Estimates, from a fitted model

For each compound: ML-estimated band-gap energy [electron volts]; ML-estimated Debye temperature [K]; ML-estimated formation enthalpy [eV/at.]; ML-estimated thermal conductivity k [W/(cm K)]; ML-estimated atomic volume Ω [Å³/atom]
HfGeS$_{4}$, 2.3 260 -1.09 0.0211 22
Ca$_{3}$SbP, 1.3 330 -1.25 0.0203 28
PrOF, 5.6 380 -4.16 0.0490 15.2
rhombohedral KHoSe$_{2}$ (potassium holmium selenide) (space group R$\bar{3}$m, rhombohedral), 3.2 240 -1.99 0.0286 28
K$_{2}$Sb (potassium antimonide), 0.76 170 -0.54 0.0097 39
Li$_{0.97}$Ce$_{0.03}$ZnSb (lithium cerium zinc antimonide), 0.8 280 -0.45 0.0306 21
rubidium hexabromoplatinate, 1.8 120 -1.19 0.0065 32
Ba$_{2}$InSbO$_{6}$, 3.1 480 -2.51 0.059 14.1